Please note that all values here are machine-learned estimates of the indicated method's results, not actual calculations or measurements. Some random noise has been added.

Property: pair binding strength (energy by which the neutral pair lies below its separate neutral constituents); system: W occupying one Ge site and the N_i defect in adjacent positions in the germanium lattice; ML-predicted HSE06 value: 2.75 eV.
The ML-predicted HSE06 result for the pairing energy (isolated neutral defects minus neutral pair, positive if bound) of the nearest-neighbour pair of a single Pd interstitial and the Ag interstitial in CeO2 is 0.5 eV.
Entry for Cu2O (Pn-3m) with Si at a site normally held by O sitting right next to one Ti atom in an interstitial position: ML-predicted HSE06 pair binding energy (neutral charge states, negative if unbound) = 1.90 eV.
Modelling the V3Ge (relaxed from COD 1538974)/SiGe(110) interface with substitutional P (remark: an idealized interface) with ML-predicted r2SCAN, one finds that the segregation energy per atom (most stable interface position minus a position inside the semiconductor) is -1.27 eV.
The binding energy that ML-predicted HSE06 assigns to Re at a site normally held by Ge as a nearest neighbour of an extra H atom between lattice sites in SiGe, ordered as zinc blende (the real alloy is random) (remark: all defects neutral) is about 2.16 eV.
In this work, the work of separation after relaxation for the W(110)/Hf-ended orthorhombic perovskite-type SrHfO3(101) interface after the addition of B at a dose of 7.5e14 cm^-2 (remark: not checked against measurements) at the ML-predicted r2SCAN level is 1.4 J/m².
Note that the ML-predicted HSE06 interstitial binding energy (relative to the existing neutral cluster and a distant neutral interstitial, positive if bound) for the vacancy-dopant cluster SeV in germanium with an extra Zr atom between lattice sites attached is 2.7 eV.
[ML-predicted r2SCAN+rVV10] The relaxed separation work (lower of the values for leaving the impurity on the film or on the substrate) for Ir(001) in contact with LiTaO3(10-10) (lithium niobate structure) across an interface containing 5.0 atoms of Ti per square nanometre (remark: this method failed a lab check: a work of adhesion's change between two substrates) is 2.8 J/m².
Applied to the Sn(100)/C49-type TiSi2(010) junction incorporating a sheet density of 6.6e14 Cl atoms per cm² (remark: this method has passed no lab check, and failed one on pairs that react), ML-predicted r2SCAN+rVV10 gives the interfacial work of separation (both surfaces relaxed, impurity retained by the one that binds it more strongly) as about 0.5 J/m2.
For a system consisting of the NiAl(110)/Hf-ended orthorhombic perovskite-type SrHfO3(101) interface with C at 2/3 monolayer coverage (remark: this method failed a lab check: a work of adhesion's change between two substrates), the ML-predicted r2SCAN+rVV10 relaxed work of separation (impurity left on the energetically preferred surface) is 1.0 J/m².
